ML estimates for possibly hypothetical materials:

Ca(001) on top of Ta₂O₅(111); ML-r2SCAN+rVV10 with HSE06 band edges; n-type SBH 0.39 eV